At the ML-r²SCAN+rVV10 with HSE06 band edges level, substitutional Tb on the Hg site (Tb$_\text{Hg}$) in Hg$_3$ZnS$_4$ (P-43m, No. 215) (remark: further charges may be stable; 4f levels left out) shows a (+1/0) defect level above the top of the valence band of 1.01 eV.
According to ML-r²SCAN+rVV10 with HSE06 band edges, Tm replacing K in monoclinic KTl2BS3 (P21/m) (remark: further charges may be stable; 4f levels left out) has a (+1/0) defect level above the top of the valence band of 1.87 eV.
According to ML-DD-RSH-CAM, a vacancy on the C sublattice (V$_\text{C}$) in Mg$_2$C (Fm-3m, No. 225) (remark: further charges may be stable) has a (+1/0) defect level above the top of the valence band of 1.42 eV.
According to ML-DD-RSH-CAM, a Cu antisite on the Zn site (Cu$_\text{Zn}$) in CuZn$_2$GaTe$_4$ (I-42m, No. 121) (remark: further charges may be stable) has a (+1/0) defect level above the top of the valence band of 0.03 eV.
At the ML-HSE06 hybrid DFT level, substitutional Pd on the Y site (Pd$_\text{Y}$) in YVO$_4$ (I4$_1$/amd, No. 141) (remark: further charges may be stable) shows a (+1/0) defect level above the top of the valence band of 0.68 eV.
At the ML-r²SCAN with HSE06 band edges level, the O self-interstitial (O$_\text{i}$) in KCuGa$_2$O$_4$ (P-6m2, No. 187) (remark: further charges may be stable) shows a (+1/0) defect level above the top of the valence band of 0.86 eV.
At the ML-HSE06 hybrid DFT level, a native Te interstitial in trigonal HgBeTe2 (P3m1) (remark: further charges may be stable) shows a (+1/0) defect level above the top of the valence band of 0.18 eV.
At the ML-DD-RSH-CAM level, substitutional P on the Si site (P$_\text{Si}$) in Ag$_2$Hg$_2$SiSeS$_4$ (P2$_1$, No. 4) (remark: further charges may be stable) shows a (+1/0) defect level above the top of the valence band of 1.85 eV.
According to ML-r²SCAN with HSE06 band edges, a Ge antisite on the Mg site (Ge$_\text{Mg}$) in MgGeAsP (Cc, No. 9) (remark: further charges may be stable) has a (+1/0) defect level above the top of the valence band of 1.18 eV.
According to ML-HSE06 hybrid DFT, interstitial H in Sc6WO12 (R-3) (remark: further charges may be stable) has a (+1/0) defect level above the top of the valence band of 3.74 eV.
According to ML-HSE06 hybrid DFT, substitutional Br on the O site (Br$_\text{O}$) in Ag$_2$W$_2$O$_7$ (P-1, No. 2) (remark: further charges may be stable) has a (+1/0) defect level above the top of the valence band of 2.08 eV.
According to ML-r²SCAN with HSE06 band edges, substitutional F on the O site (F$_\text{O}$) in Li$_3$SbO$_4$ (P2/c, No. 13) (remark: further charges may be stable) has a (+1/0) defect level above the top of the valence band of 4.09 eV.
At the ML-r2SCAN meta-GGA level, interstitial H in C (Fd-3m) (remark: further charges may be stable) shows a (+1/0) defect level above the top of the valence band of 1.30 eV.
According to ML-HSE06 hybrid DFT, substitutional La on the H site (La$_\text{H}$) in H$_2$SeO$_3$ (P2$_1$2$_1$2$_1$, No. 19) (remark: further charges may be stable) has a (+1/0) defect level above the top of the valence band of 2.82 eV.
At the ML-HSE06 hybrid DFT level, interstitial S in Rb2Pu2Se5S (Cc) (remark: further charges may be stable) shows a (+1/0) defect level above the top of the valence band of 0.35 eV.
At the ML-HSE06 hybrid DFT level, Nd on Mg's site in Mg5TeS4 (I-4m2) (remark: further charges may be stable; 4f levels left out) shows a (+1/0) defect level above the top of the valence band of 2.34 eV.
At the ML-DD-RSH-CAM level, a vacancy on the Ir sublattice (V$_\text{Ir}$) in Sc$_7$GeIrO$_8$ (F-43m, No. 216) (remark: further charges may be stable) shows a (+1/0) defect level above the top of the valence band of 1.67 eV.
At the ML-r²SCAN with HSE06 band edges level, the H interstitial (H$_\text{i}$) in Ag$_2$HgGeS$_4$ (Pc, No. 7) (remark: further charges may be stable) shows a (+1/0) defect level above the top of the valence band of 1.53 eV.
According to ML-r²SCAN with HSE06 band edges, an O antisite on the Si site (O$_\text{Si}$) in Ag$_2$BeSiO$_4$ (I-4, No. 82) (remark: further charges may be stable) has a (+1/0) defect level above the top of the valence band of 1.10 eV.
According to ML-HSE06 hybrid DFT, P on Bi's site in Sr2BiP3O11 (P-1) (remark: further charges may be stable) has a (+1/0) defect level above the top of the valence band of 2.04 eV.
According to ML-r²SCAN with HSE06 band edges, a vacancy on the Zn sublattice (V$_\text{Zn}$) in BaZn$_2$MoN$_4$ (P3$_1$21, No. 152) (remark: further charges may be stable) has a (+1/0) defect level above the top of the valence band of 0.81 eV.
According to ML-HSE06 hybrid DFT, interstitial Be in BeCoTe2 (P-4m2) (remark: further charges may be stable) has a (+1/0) defect level above the top of the valence band of 1.26 eV.
According to ML-HSE06 hybrid DFT, substitutional Nb on the W site (Nb$_\text{W}$) in Al$_{15}$Ge$_{16}$WO$_{48}$ (P312, No. 149) (remark: further charges may be stable) has a (+1/0) defect level above the top of the valence band of 1.11 eV.
At the ML-HSE06 hybrid DFT level, interstitial H in SnGeO4 (Cmmm) (remark: further charges may be stable) shows a (+1/0) defect level above the top of the valence band of 2.98 eV.